crystal & symmetry & functional & shear modulus μ [GPa] \\
\hline
monoclinic PdVTe4 & Cm, no. 8 & ML-r2SCAN & 15.1 \\
La3Ni2PdZn3 & P-62m & ML-r2SCAN & 23.2 \\